Neural-network predictions for real and hypothetical materials (not first-principles results)

ML-r2SCAN meta-GGA run on TlBiTi2O6 in R3m finished: compression modulus = 85 GPa
ML-r2SCAN meta-GGA run on amorphous 62.6La2O3–37.4HfO2 (mol%) (remark: a learned potential made the glass) finished: εs = 25.1
ML-HSE06 hybrid DFT run on Ti5V6Pt5O19 in C2/m finished: predicted E_gap = 0.07 eV
ML-r2SCAN meta-GGA run on RhSi on 3C-SiC(110) finished: energy per unit interface area = 2.18 J m⁻²
ML-r2SCAN meta-GGA run on Nb2Se/GaAs(110) stack finished: energy per unit interface area = 0.49 J m⁻²
ML-r2SCAN meta-GGA run on NaTa7W6Bi2 in P4/mmm finished: ΔEf = -0.03 eV/atom
ML-r2SCAN+rVV10 run on Li2GdSiN3 in C2/m finished: hole eff. mass = 1.49 m₀
ML-r2SCAN meta-GGA run on Y2ScNi6Ge3As3 in P4/nmm finished: plasma frequency = 3.40 eV
ML-r2SCAN+D3 run on amorphous Ge17Sb24Sn19Te33Se7 (remark: a learned potential made the glass) finished: predicted electronic gap not counting tail states = 1.04 eV
ML-r2SCAN+rVV10 run on SrTh3RuS3 in Pm-3m finished: predicted E_gap = 0.00 eV
ML-HSE06 hybrid DFT run on MgRhGaSn in F-43m finished: predicted E_gap = 0.00 eV
ML-r2SCAN+rVV10 with HSE06 band edges run on monolayer Sb2Te3 on Mo(110) (remark: this method failed a lab check) finished: electron barrier height = -0.27 eV
ML-r2SCAN meta-GGA run on amorphous Si0.61B0.16Al0.15Ba0.08O1.015N0.5 (remark: a learned potential made the glass) finished: εs = 6.64
ML-r2SCAN+rVV10 run on amorphous 57.1In2O3–21.4Ga2O3–16.1ZnO–5.4MgO (mol%) (remark: a learned potential made the glass) finished: Young's modulus = 109 GPa
ML-r2SCAN with HSE06's shift run on amorphous Si48Ba33Ta19 oxide (remark: a learned potential made the glass; this method failed a lab check) finished: predicted Tauc gap = 5.45 eV
ML-r2SCAN+rVV10 run on amorphous 71.7SiO2–15.6La2O3–12.7BaO (mol%) (remark: a learned potential made the glass) finished: Young's modulus = 66 GPa
ML-HSE06 + spin-orbit coupling run on ZnSe0.6875Te0.3125/In0.25Al0.75As on GaAs(001) (remark: this method failed a lab check) finished: hole barrier from ZnSe0.6875Te0.3125 into In0.25Al0.75As = -0.07 eV
ML-r2SCAN meta-GGA run on amorphous B54La46 oxide (remark: a learned potential made the glass) finished: εs = 14.2
ML-r2SCAN meta-GGA run on crystalline IrPt on amorphous HfO2 (remark: a learned potential made the glass; this method failed a lab check) finished: effective work function of the metal on the dielectric = 5.28 eV
ML-r2SCAN with hybrid band edges run on 1L-WS2 with an a-Hf0.7Ge0.3O2 overlayer (remark: a learned potential made the glass; this method failed a lab check) finished: conduction band offset (CBO, barrier for electrons) = 1.45 eV
ML-r2SCAN+U run on CoHf2F11 in Ibam finished: ΔEf = -3.43 eV/atom
ML-r2SCAN and HSE06 run on Ba2K2US5 in C2/m finished: static εr = 10.9
ML-r2SCAN meta-GGA run on Sc6MoAs2 in P-62m, (30-32) surface finished: work function φ = 3.16 eV
ML-r2SCAN+rVV10 run on amorphous Sb41W12Se47 (remark: a learned potential made the glass) finished: dens. = 5.87 g/cc
ML-r2SCAN with hybrid band edges run on 1L-MoTe2 with an a-Ti0.7Hf0.3O2 overlayer (remark: a learned potential made the glass; this method failed a lab check) finished: conduction band offset (CBO, barrier for electrons) = 0.22 eV
ML-r2SCAN meta-GGA run on LaMg2Rh9 in R-3m, (11-20) slab finished: surface energy σ = 1.82 J m⁻²
ML-r2SCAN meta-GGA run on Ta8MoGa2Sn in Cccm, (011) surface finished: work function φ = 4.07 eV
ML-r2SCAN meta-GGA run on FeBe6Ga5 in Cmmm, one gallium and one iron atom with their lattice sites swapped, charge: 0 finished: site-exchange energy for two neighboring atoms = 0.99 eV
ML-HSE06 + spin-orbit coupling run on Ge/Si1−xGex (x = 0.03125) heterojunction, pseudomorphic on Si0.75Ge0.25(001) (remark: this method failed a lab check) finished: hole barrier from Ge into Si0.96875Ge0.03125 = 0.92 eV
ML-r2SCAN meta-GGA run on ordered NaHf0.75Ti2.25N4 in Pm finished: compression modulus = 188 GPa
ML-r2SCAN meta-GGA run on a-SiO2 covered by Hf3Sb (remark: a learned potential made the glass) finished: unrelaxed work of separation = 1.18 J m⁻²
ML-r2SCAN+rVV10 run on cubic Ca3BiN(110)/orthorhombic Cd2GeAs4(001) interface (remark: this method failed a lab check) finished: work of separation W_sep = 0.85 J m⁻²